# A fitted model's guesses for possibly hypothetical materials (not simulated directly)

ML-r²SCAN run on orthorhombic Mg2CuSi (Pmm2) finished: Drude plasma frequency = 6.09 eV
ML-r²SCAN run on cubic MnFeCoSi (Fm-3m) finished: Drude plasma frequency = 3.10 eV
ML-r²SCAN run on trigonal W4ReSi10 (P-3) finished: Drude plasma frequency = 2.61 eV
ML-r²SCAN run on monoclinic ZrAgPt4 (C2/m) finished: Drude plasma frequency = 4.57 eV
ML-r2SCAN+rVV10, from the Fermi surface run on Y9NiSn6Pt3 (I4) finished: average plasma frequency = 1.99 eV
ML-r2SCAN+rVV10 run on Pd2Te3S (C2/m) finished: Drude plasma frequency = 3.46 eV
ML-r²SCAN run on monoclinic Sr2AlCoAs2 (Pm) finished: Drude plasma frequency = 0.74 eV
ML-r²SCAN run on monoclinic Y3Ga4Ge2 (C2/m) finished: Drude plasma frequency = 3.79 eV
ML-r²SCAN run on monoclinic Ag4Au3Ga2 (C2/m) finished: Drude plasma frequency = 6.94 eV
ML-r²SCAN run on hexagonal YMg3Ag2 (P63/mmc) finished: Drude plasma frequency = 4.43 eV
ML-r²SCAN run on Cd2Rh12P7 (P-6) finished: Drude plasma frequency = 2.02 eV
ML-r²SCAN run on IrSn8 (P-62m) finished: Drude plasma frequency = 4.64 eV
ML-r2SCAN+U run on triclinic Ni2Cr3O8 (P-1) finished: Drude plasma frequency = 0.74 eV
ML-r²SCAN run on Rh3Ir2 (P21/m) finished: Drude plasma frequency = 8.00 eV
ML-r²SCAN run on tetragonal Fe2AuSb (I4/mmm) finished: Drude plasma frequency = 5.16 eV
ML-r²SCAN run on Ta6Ir5W5 (P-6) finished: Drude plasma frequency = 2.85 eV
ML-r²SCAN run on cubic ZrCoNiGa (F-43m) finished: Drude plasma frequency = 2.75 eV
ML-r²SCAN run on monoclinic SrRhO3 (P21/m) finished: Drude plasma frequency = 0.97 eV
ML-r²SCAN run on rhombohedral Y3Ir2 (R-3) finished: Drude plasma frequency = 1.91 eV
ML-r2SCAN+rVV10 run on tetragonal BaSr2GaO (P4/mmm) finished: Drude plasma frequency = 2.18 eV
ML-r²SCAN run on rhombohedral MgPd4Ca2 (R-3m) finished: Drude plasma frequency = 3.88 eV
ML-r²SCAN run on orthorhombic SrLa2Cu4AgGe4Ir8 (Pmm2) finished: Drude plasma frequency = 3.22 eV
ML-r²SCAN run on Dy2Zr2Al3Ga5 (R-3m) finished: Drude plasma frequency = 3.17 eV
ML-r²SCAN run on V12In3Ga3Ni2 (C2) finished: Drude plasma frequency = 1.28 eV